{"formula": "interface between crystalline HfAlC2 and a-ZrO2", "xc": "ML-r²SCAN", "remark": "a learned potential made the glass", "unrelaxed work of adhesion [J m-2]": 3.66}
{"formula": "interface between Ag3Re and a-SiO2", "xc": "ML-r²SCAN", "remark": "a learned potential made the glass", "unrelaxed work of adhesion [J m-2]": 0.19}
{"formula": "Ba3Ta on amorphous HfSiO4", "xc": "ML-r²SCAN", "remark": "a learned potential made the glass", "unrelaxed work of adhesion [J m-2]": 2.58}
{"formula": "interface between crystalline Y and a-HfSiO4", "xc": "ML-r²SCAN", "remark": "a learned potential made the glass", "unrelaxed work of adhesion [J m-2]": 3.64}
{"formula": "interface between Cu3Ta and a-HfSiO4", "xc": "ML-r²SCAN", "remark": "a learned potential made the glass", "unrelaxed work of adhesion [J m-2]": 0.82}
{"formula": "interface between Nb3Hf and a-ZrO2, interfacial oxygen 4.5 nm⁻²", "xc": "ML-r²SCAN", "remark": "a learned potential made the glass", "unrelaxed work of adhesion [J m-2]": 3.51}
{"formula": "largely disordered LuCo on amorphous Al2O3 with 2 O/nm² between them", "xc": "ML-r²SCAN", "remark": "a learned potential made the glass", "unrelaxed work of adhesion [J m-2]": 3.99}
{"formula": "interface between WLa and a-HfSiO4", "xc": "ML-r²SCAN", "remark": "a learned potential made the glass", "unrelaxed work of adhesion [J m-2]": 2.28}
{"formula": "interface between crystalline NbYN2 and a-HfO2, interfacial oxygen 2 nm⁻²", "xc": "ML-r²SCAN", "remark": "a learned potential made the glass", "unrelaxed work of adhesion [J m-2]": 3.88}
{"formula": "interface between CoPd and a-ZrO2", "xc": "ML-r²SCAN", "remark": "a learned potential made the glass", "unrelaxed work of adhesion [J m-2]": 1.35}
{"formula": "interface between BeHf and a-ZrO2, interfacial oxygen 4.5 nm⁻²", "xc": "ML-r²SCAN", "remark": "a learned potential made the glass", "unrelaxed work of adhesion [J m-2]": 4.01}
{"formula": "interface between HfGa and a-SiO2", "xc": "ML-r²SCAN", "remark": "a learned potential made the glass", "unrelaxed work of adhesion [J m-2]": 1.11}
{"formula": "W3Al on amorphous HfO2 with 2 O/nm² between them", "xc": "ML-r²SCAN", "remark": "a learned potential made the glass", "unrelaxed work of adhesion [J m-2]": 3.08}
{"formula": "interface between crystalline Re and a-HfSiO4, interfacial oxygen 7 nm⁻²", "xc": "ML-r²SCAN", "remark": "a learned potential made the glass", "unrelaxed work of adhesion [J m-2]": 0.79}
{"formula": "interface between Co3Be and a-HfO2", "xc": "ML-r²SCAN", "remark": "a learned potential made the glass", "unrelaxed work of adhesion [J m-2]": 2.59}
{"formula": "interface between crystalline AuNb and a-HfO2, interfacial oxygen 4.5 nm⁻²", "xc": "ML-r²SCAN", "remark": "a learned potential made the glass", "unrelaxed work of adhesion [J m-2]": 3.34}
{"formula": "interface between Ti3Cu and a-HfSiO4", "xc": "ML-r²SCAN", "remark": "a learned potential made the glass", "unrelaxed work of adhesion [J m-2]": 2.74}
{"formula": "interface between YNi and a-ZrO2", "xc": "ML-r²SCAN", "remark": "a learned potential made the glass", "unrelaxed work of adhesion [J m-2]": 3.70}
{"formula": "interface between InW and a-HfO2", "xc": "ML-r²SCAN", "remark": "a learned potential made the glass", "unrelaxed work of adhesion [J m-2]": 0.59}
{"formula": "interface between largely disordered BeHf and a-SiO2", "xc": "ML-r²SCAN", "remark": "a learned potential made the glass", "unrelaxed work of adhesion [J m-2]": 3.49}
{"formula": "interface between largely disordered AlHf and a-HfO2", "xc": "ML-r²SCAN", "remark": "a learned potential made the glass", "unrelaxed work of adhesion [J m-2]": 3.21}
{"formula": "interface between Sr3Ir and a-SiO2", "xc": "ML-r²SCAN", "remark": "a learned potential made the glass", "unrelaxed work of adhesion [J m-2]": 2.38}
{"formula": "interface between Pt3Cu and a-Al2O3", "xc": "ML-r²SCAN", "remark": "a learned potential made the glass", "unrelaxed work of adhesion [J m-2]": 1.35}
{"formula": "interface between Ba3Rh and a-ZrO2, interfacial oxygen 4.5 nm⁻²", "xc": "ML-r²SCAN", "remark": "a learned potential made the glass", "unrelaxed work of adhesion [J m-2]": 2.93}
{"formula": "interface between AuSr and a-ZrO2, interfacial oxygen 2 nm⁻²", "xc": "ML-r²SCAN", "remark": "a learned potential made the glass", "unrelaxed work of adhesion [J m-2]": 2.64}
{"formula": "interface between Co3Y and a-HfO2", "xc": "ML-r²SCAN", "remark": "a learned potential made the glass", "unrelaxed work of adhesion [J m-2]": 3.07}
{"formula": "interface between crystalline AlTi and a-HfO2, interfacial oxygen 7 nm⁻²", "xc": "ML-r²SCAN", "remark": "a learned potential made the glass", "unrelaxed work of adhesion [J m-2]": 3.15}
{"formula": "interface between IrLa and a-Al2O3, interfacial oxygen 2 nm⁻²", "xc": "ML-r²SCAN", "remark": "a learned potential made the glass", "unrelaxed work of adhesion [J m-2]": 2.57}
{"formula": "interface between In3Ni and a-ZrO2, interfacial oxygen 2 nm⁻²", "xc": "ML-r²SCAN", "remark": "a learned potential made the glass", "unrelaxed work of adhesion [J m-2]": 1.43}
{"formula": "largely disordered Al3Be on amorphous Al2O3 with 4.5 O/nm² between them", "xc": "ML-r²SCAN", "remark": "a learned potential made the glass", "unrelaxed work of adhesion [J m-2]": 2.70}
{"formula": "interface between crystalline Mo3AlN4 and a-HfO2", "xc": "ML-r²SCAN", "remark": "a learned potential made the glass", "unrelaxed work of adhesion [J m-2]": 2.44}
{"formula": "interface between crystalline Hf3Pd and a-Al2O3, interfacial oxygen 4.5 nm⁻²", "xc": "ML-r²SCAN", "remark": "a learned potential made the glass", "unrelaxed work of adhesion [J m-2]": 3.25}